At the ML-DFT-r2SCAN level, Mn11Ge8 (space group Pnma) shows a spin polarization at the Fermi level of -9 %.